ML-r²SCAN predicts that SrCuScTe3 (P21) has a hole mass of 0.45 m_e. ML-r²SCAN gives a neutral iridium vacancy defect in MoIr5Ga4 (P4/mmm) (Ir-rich regime) a defect formation energy of 0.53 eV. ML-r²SCAN+rVV10 predicts that Cs3P (P63/mmc) has an estimated band gap of 0.18 eV. ML-r²SCAN predicts that amorphous yttrium scandium silicon oxide (Sc/(Y+Sc+Si) = 0.33, Si/(Y+Sc+Si) = 0.05) (remark: a learned potential made the glass) has an estimated gap with tail states of 4.06 eV. ML-r²SCAN, quasi-harmonic to first order predicts that Gd12Nb3PO28 (C2/m) has a mean linear thermal expansion at 300 K by r2SCAN of 8.2 10⁻⁶/K. ML-r²SCAN gives NdEr5Ni3Sn12 (C222) (remark: 4f levels left out) an estimated band gap of 0.00 eV. ML-r²SCAN with HSE06's shift gives a-Se-Te-Ge (22 at.% Te and 17 at.% Ge, balance Se) (remark: a learned potential made the glass; this method failed a lab check) an estimated Tauc gap of 1.24 eV. ML-r²SCAN predicts that PdTa on amorphous HfSiO4 (remark: a learned potential made the glass; this method failed a lab check) has an effective work function of 4.40 eV. ML-HSE gives a hydrogen interstitial defect in V2O5 (vanadia) (C2/m) (remark: further charges may be stable) a transition level above valence band (+1/0) of 2.44 eV. ML-r²SCAN gives AuCrSe2 (R3m) a hole mass of 0.81 m_e. ML-r²SCAN gives Ni5Pt6Al (C2/m) an estimated band gap of 0.00 eV. ML-r²SCAN predicts that NaCuUSe3 (Cmcm) has an electronic permittivity by r2SCAN of 7.29. ML-r²SCAN+rVV10 with HSE06 band edges gives a BaSnF6(01-12) (R-3)/SnO(001) (P4/nmm) junction a valence offset (film less substrate) of -6.62 eV. ML-r²SCAN gives Cs3Ta2TcO8F (P4/mmm) a bulk modulus of 156 GPa. an ML model of the study of adsorption in HSE06 (starting from r²SCAN's structures) predicts that the Zn3W2O9(101) surface (P21/m) has an adsorption energy of H by HSE06 of 0.67 eV. ML-r²SCAN predicts that Cd and Nb on each other's sites in CdSn7Nb8O28 (C2) (charge: 0) has an energy to exchange two nearby atoms of 1.69 eV. ML-r²SCAN gives the KB4CN3(11-23) surface (P-6m2) an ionization energy of 2.92 eV. ML-r²SCAN with HSE06's shift predicts that amorphous Ta77Y15B8 oxide (remark: a learned potential made the glass; this method failed a lab check) has an estimated Tauc gap of 4.75 eV. ML-r²SCAN+rVV10 predicts that Mg2PN3 (Cmc21) has a mean lattice thermal conductivity with one isotope of each element at 300 K by the Boltzmann equation in r2SCAN of 30.4 W/(m K). ML-r²SCAN gives the CuAl2/6H-SiC(0001) contact an interface energy of 1.60 J/m². ML-r²SCAN gives Al and In on each other's sites in In2AlP3 (P3m1) (charge: 0) an energy to exchange two nearby atoms of -0.25 eV. ML-GGA-PBEsol gives TbAg2Al (Fm-3m) a bulk modulus of 97 GPa. ML-r²SCAN+rVV10 predicts that Ti3Ru3SiP2 (P-62m) has an energy of formation of -1.08 eV/atom. ML-r²SCAN with HSE06 band edges gives bromine on the oxygen site in K4Cu6O5 (P-62c) (in the growth regime where the defect forms most readily) (remark: further charges may be stable) a formation energy with Fermi level in mid gap of 2.46 eV. ML-r²SCAN+rVV10 with HSE06 band edges predicts that the YMg(110) (Pm-3m)/RbYSe2(10-10) (P-3m1) interface (remark: this method failed a lab check) has an electron barrier of 0.29 eV. ML-HSE gives the Li2In2AlGe2As(130) surface (Cmc21) (from the bulk band edges) an ionization energy of 4.25 eV. ML-r²SCAN predicts that Ni2PtSe4 (Fd-3m) has a plasma frequency of 3.07 eV. ML-r²SCAN gives Sr3LaIrO6 (R-3c) a shear modulus of 54 GPa. ML-r²SCAN gives In4Ga2Te3 (Cmcm) (remark: without LO-TO splitting) a top optical phonon of 187 cm-1. ML-r²SCAN gives the (116) surface of NiTiSb (I4/mmm) a work function of 4.31 eV. ML-r²SCAN gives the IrSi3–a-Al2O3 interface (remark: a learned potential made the glass; this method failed a lab check) an effective work function of 4.10 eV. ML-r²SCAN+rVV10 predicts that a-Ge-Zr-O (cation ratio Ge:Zr = 84:16) (remark: a learned potential made the glass) has a Young's modulus of 52.6 GPa.